## HoLiO₂ (No. 14)
ML-r²SCAN results
electron effective mass: 0.49 m_0

## BeZnGeS4 (P32)
ML-r²SCAN results
predicted Eg: 2.66 eV